- melt-quenched amorphous As4Sb24Te41Se31 (at.%): ML-r2SCAN+rVV10 (remark: a learned potential made the glass) mean coordination number 2.5
- melt-quenched amorphous Te60Co30As10: ML-r2SCAN+rVV10 (remark: a learned potential made the glass) mean coordination number 4.7
- melt-quenched amorphous Ge38Sb12Te50 (at.%): ML-r2SCAN+rVV10 (remark: a learned potential made the glass) mean coordination number 2.9
- melt-quenched amorphous Co9Ge40Te51 (at.%): ML-r2SCAN+rVV10 (remark: a learned potential made the glass) mean coordination number 3.4
- a-Al57Ti43 (at.%, ρ = 2.426 g/cm³): ML-r2SCAN+rVV10 (remark: a learned potential made the glass; the potential biases the coordination) mean coordination number 8.6
- a-Mo68Al32 (at.%): ML-DFT (r2SCAN) (remark: a learned potential made the glass) mean coordination number 12.7
- a-Co46Fe24B30 (at.%): ML-DFT (r2SCAN) (remark: a learned potential made the glass) mean coordination number 12.0
- melt-quenched amorphous B43Si40N12H5 (ρ = 2.179 g/cm³): ML-r2SCAN+rVV10 (remark: a learned potential made the glass; the potential biases the coordination) mean coordination number 4.4
- amorphous B10Ge6Se59Te25: ML-r2SCAN+rVV10 (remark: a learned potential made the glass) mean coordination number 2.4
- melt-quenched amorphous In7Ge16Se77 (at.%): ML-r2SCAN+rVV10 (remark: a learned potential made the glass) mean coordination number 2.5
- a-W52Ni35Cu7Fe6 (at.%): ML-DFT (r2SCAN) (remark: a learned potential made the glass) mean coordination number 12.4
- melt-quenched amorphous Ge18Sb11Se71 (at.%): ML-r2SCAN+rVV10 (remark: a learned potential made the glass) mean coordination number 2.5
- a-Zr68Ti23Cu9 (at.%): ML-DFT (r2SCAN) (remark: a learned potential made the glass) mean coordination number 12.2
- melt-quenched amorphous Ge24As40Se36 (at.%): ML-r2SCAN+rVV10 (remark: a learned potential made the glass) mean coordination number 2.9
- melt-quenched amorphous Mo70Y8N22 (at.%): ML-DFT (r2SCAN) (remark: a learned potential made the glass) mean coordination number 11.1
- melt-quenched amorphous Ge6Sb27S67 (at.%): ML-r2SCAN+rVV10 (remark: a learned potential made the glass) mean coordination number 2.5